Surrogate-model predictions

When Nb on Hf's site next to interstitial C in monoclinic HfO2 is calculated with ML-HSE06, the binding energy (positive if they attract) (Nb_Hf(-1) + C_i(-3) → Nb_Hf–C_i(-4)) is -0.04 eV. We ran ML-predicted DFT-HSE06 on substitutional platinum adjacent to a vanadium interstitial in Si and found that its binding energy (positive if they attract) (Pt_Si(-1) + vanadium_i(+1) → Pt_Si–vanadium_i(0)) is 1.47 eV.